Output of a DFT surrogate for possibly hypothetical materials:

Q: What does ML-r2SCAN with HSE06 band edges give for YS on Si(001) (remark: this method failed a lab check)?
A: The n-type barrier height is 0.51 eV.

Q: What does ML-r2SCAN with HSE06 band edges give for an Y5Ge3/SiGe(110) stack (remark: this method failed a lab check)?
A: The n-type barrier height is 0.53 eV.

Q: What does ML-r2SCAN with HSE06 band edges give for a CaAl2/InAlAs2(001) stack (remark: this method failed a lab check)?
A: The n-type barrier height is 0.16 eV.

Q: What does ML-r2SCAN with HSE06 band edges give for TiZn3 on Ge(111) (remark: this method failed a lab check)?
A: The n-type barrier height is 0.48 eV.

Task: estimate the ML-r2SCAN with HSE06 band edges result for NbCrN on ZnO(10-10) (remark: this method failed a lab check).
Answer: n-type barrier height -0.11 eV

Q: What does ML-r2SCAN with HSE06 band edges give for RhGa on 4H-SiC(0001) (remark: this method failed a lab check)?
A: The n-type barrier height is 1.54 eV.

Task: estimate the ML-r2SCAN with HSE06 band edges result for a TiIr/AlGaN2(000-1) stack (remark: this method failed a lab check).
Answer: n-type barrier height 1.64 eV

Q: What does ML-r2SCAN with HSE06 band edges give for a Ta3Sb/ZnSe(110) stack (remark: this method failed a lab check)?
A: The n-type barrier height is 0.97 eV.

Task: estimate the ML-r2SCAN with HSE06 band edges result for a Na/AlGaN2(0001) stack (remark: this method failed a lab check).
Answer: n-type barrier height 0.84 eV

Q: What does ML-r2SCAN with HSE06 band edges give for a MoB/H-terminated diamond(110) stack (remark: this method failed a lab check)?
A: The n-type barrier height is 4.91 eV.

Task: estimate the ML-r2SCAN with HSE06 band edges result for a ScB2/GaSb(110) stack (remark: this method failed a lab check).
Answer: n-type barrier height 0.35 eV

Q: What does ML-r2SCAN with HSE06 band edges give for a Ti3Pd5/4H-SiC(0001) stack (remark: this method failed a lab check)?
A: The n-type barrier height is 1.42 eV.